{"compound": "ordered Cd0.5Zn0.5Te", "space_group": "P3m1", "system": "H at an interstitial site (H_i), in the growth limit that most favours this defect", "method": "ML-r2SCAN+rVV10 with HSE06 band edges", "remark": "further charges may be stable", "formation energy E_f of the defect with charge -1 for a Fermi level at the top of the valence band [eV]": 2.9}
{"compound": "SrCaV2As2O12", "space_group": "Cm", "system": "Si-for-vanadium substitution (Si_V), in the growth limit that most favours this defect", "method": "ML-r2SCAN with HSE06 band edges", "remark": "further charges may be stable", "formation energy E_f of the defect with charge -1 for a Fermi level at the top of the valence band [eV]": 3.9}